# ML estimates for materials that may not exist (not calculations)

formula	method	remark	n-type Schottky barrier [eV]
Fm-3m HfN(100) on Imm2 SrSi6N8(010)	ML-r2SCAN+rVV10 with HSE06 band edges	this method failed a lab check	2.20
tin tungstate (100) with a Co2FeAl(110) overlayer, fit 2	ML-r2SCAN+rVV10 with HSE06 band edges	this method failed a lab check	0.33
lanthanum disilicate (001) with a Ti5Al2C3(0001) overlayer	ML-r2SCAN+rVV10 with HSE06 band edges	this method failed a lab check	2.20
Pnnm Zr2Se(100) on P21/c Ba2TiO4(10-1)	ML-r2SCAN+rVV10 with HSE06 band edges	this method failed a lab check	1.37
tellurium dioxide (101) with a hafnium(0001) overlayer	ML-r2SCAN+rVV10 with HSE06 band edges	this method failed a lab check	1.37
antimony telluride (0001) with a nickel(II) sulfide (11-20) overlayer	ML-r2SCAN+rVV10 with HSE06 band edges	this method failed a lab check	0.12
CaAgAs(10-10) with a chromium antimonide (0001) overlayer	ML-r2SCAN+rVV10 with HSE06 band edges	this method failed a lab check	0.10
monoclinic hafnium oxide (10-1) with a Zr3AlN(010) overlayer	ML-r2SCAN+rVV10 with HSE06 band edges	this method failed a lab check	1.20
barium hydride chloride (001) with a potassium(100) overlayer	ML-r2SCAN+rVV10 with HSE06 band edges	this method failed a lab check	0.12
I4/mmm TiAl3(112) on I4/mmm Rb2CaH4(001)	ML-r2SCAN+rVV10 with HSE06 band edges	this method failed a lab check	0.93
Cmcm Pd3Te2(010) on Pbcn Rh2S3(100)	ML-r2SCAN+rVV10 with HSE06 band edges	this method failed a lab check	0.58
calcium selenide (100) with a gold(110) overlayer	ML-r2SCAN+rVV10 with HSE06 band edges	this method failed a lab check	1.24
boron subarsenide (10-11) with a hexagonal cobalt(10-11) overlayer, fit 2	ML-r2SCAN+rVV10 with HSE06 band edges	this method failed a lab check	1.55
magnesium bismuthate (110) with a SrPd5(0001) overlayer	ML-r2SCAN+rVV10 with HSE06 band edges	this method failed a lab check	-0.95
chromium nitride (100) with a Bi4Se3(0001) overlayer	ML-r2SCAN+rVV10 with HSE06 band edges	this method failed a lab check	0.72
strontium bismuth tantalate (110) with an AuZn(110) overlayer	ML-r2SCAN+rVV10 with HSE06 band edges	this method failed a lab check	0.48
Mg4Nb2O9(0001) with a Co2Al9(101) overlayer	ML-r2SCAN+rVV10 with HSE06 band edges	this method failed a lab check	0.74
Ca2ZnN2(110) with a Ti3InN(100) overlayer, fit 2	ML-r2SCAN+rVV10 with HSE06 band edges	this method failed a lab check	0.19
hexagonal cadmium sulfide (10-10) with a tantalum nitride (10-10) [P-6m2] overlayer	ML-r2SCAN+rVV10 with HSE06 band edges	this method failed a lab check	0.97
barium telluride (100) with a lithium(110) overlayer	ML-r2SCAN+rVV10 with HSE06 band edges	this method failed a lab check	0.03
actinium oxychloride (001) with a Zr5Te6(11-20) overlayer	ML-r2SCAN+rVV10 with HSE06 band edges	this method failed a lab check	1.27
zirconium triselenide (001) with a tantalum(110) overlayer	ML-r2SCAN+rVV10 with HSE06 band edges	this method failed a lab check	-0.09
beryllium selenide (100) with a Nb5Se4(110) overlayer	ML-r2SCAN+rVV10 with HSE06 band edges	this method failed a lab check	1.72
silver zinc tin sulfide (103) with a tantalum disulfide (0001) overlayer	ML-r2SCAN+rVV10 with HSE06 band edges	this method failed a lab check	0.79
I41/amd Mo2N(001) on R-3m BaTiF6(11-20)	ML-r2SCAN+rVV10 with HSE06 band edges	this method failed a lab check	0.51
strontium oxide (100) with an YMg(100) overlayer, fit 2	ML-r2SCAN+rVV10 with HSE06 band edges	this method failed a lab check	0.40
P6222 NbGe2(10-10) on I4/mmm Pr2O2Te(103)	ML-r2SCAN+rVV10 with HSE06 band edges	this method failed a lab check; 4f levels left out	0.94
Fd-3m PrMg2(100) on R-3m SrCN2(01-12), fit 2	ML-r2SCAN+rVV10 with HSE06 band edges	this method failed a lab check; 4f levels left out	1.14
tetragonal zirconia(100) with a nickel arsenide (10-10) overlayer	ML-r2SCAN+rVV10 with HSE06 band edges	this method failed a lab check	2.14
Pmmn CuTe(001) on Fd-3m Si(110), fit 3	ML-r2SCAN+rVV10 with HSE06 band edges	this method failed a lab check	0.54
cubic cadmium selenide (110) with a tungsten mononitride (0001) overlayer, fit 2	ML-r2SCAN+rVV10 with HSE06 band edges	this method failed a lab check	-0.43
tellurium diiodide (0001) [P63mc] [4H polytype] with a TmIn3(100) overlayer	ML-r2SCAN+rVV10 with HSE06 band edges	this method failed a lab check; 4f levels left out	-0.03